Approximate values: calculated results with some random noise added.

In approximate hybrid DFT (HSE06), the metastable E(5+/4+) - E_VBM associated with N on O's site next to Ti on Hf's site in HfO2 (Pca21) (remark: the host may rearrange around N_O–Ti_Hf(+5)) is 1.59 eV.
Using approximate hybrid DFT (HSE06), we find that the association energy for neutral defects (energy released on pairing) for the As(Si)-P(Si) associate in 4H-carborundum is 0.1 eV.
Based on approximate hybrid DFT (HSE06), the association energy for neutral defects (energy released on pairing) for the Sn(Ga)-Oᵢ associate in monoclinic gallium sesquioxide is estimated at about 1.05 eV.
The approximate r²SCAN+rVV10 with HSE06 band edges functional places the CBM of Cu₂HgGeS₄ relative to YScO₃ for the Cu₂HgGeS₄(110) (I4̄2m)/YScO₃(100) (Pnma) heterojunction at about -2.72 eV.
Here the segregation energy E_seg from the GaAs interior for substitutional N on the As site at the AlAs/GaAs(001) interface (1.56×10¹⁴ per cm²) is given by approximate hybrid DFT (HSE06) as about -1.22 eV.
In the approximate DFT (r2SCAN) description of vacancy-mediated ruthenium diffusion on the copper sublattice in fcc copper, the activation energy for diffusion is 2.0 eV.
Note on F as an interstitial at the interface of GaP on Si(001) (1.69×10¹⁴ per cm²): segregation energy E_seg from the GaP interior with approximate hybrid DFT (HSE06) is about -0.68 eV.
We consider an AgNbO₃/La₀.₅Bi₀.₅ScO₃ heterostructure grown on AgNbO₃(001), for which the approximate dielectric-dependent hybrid + SOC VBM of AgNbO₃ relative to La₀.₅Bi₀.₅ScO₃ is -0.17 eV.
For F in the Ag matrix (T = 850 K), the Gibbs energy of GB segregation at the approximate DFT (r2SCAN) level of theory is about -0.4 eV.
Question: For indium diffusing interstitially in zinc-blende cadmium(II) telluride (q=+1), what is the 3D migration energy barrier E_m in approximate DFT (r2SCAN)? Answer: about 0.4 eV.
For substitutional In on Ge or Si sites at the Si/Si₀.₇₅Ge₀.₂₅(001) heterointerface (1.66×10¹⁴ per cm²) (remark: the alloy is an ordered stand-in), the segregation energy E_seg from the Si₀.₇₅Ge₀.₂₅ interior expected from approximate DFT (r2SCAN) is 0.03 eV.
